Surrogate-model predictions

| formula | method | remark | result |
|---|---|---|---|
| Ba4Sb2O(101) (I4/mmm) grown on Sc2S3(001) (Fddd) | surrogate r²SCAN+rVV10 | - | work per unit area to separate the interface into two free surfaces 0.94 J m-2 |
| film of CoAl(110) on paratellurite-structured TeO2(101) | surrogate r²SCAN+rVV10 | this method failed a lab check: a work of adhesion's change between two substrates | reversible work per unit area to separate the interface into two free surfaces 1.75 J m-2 |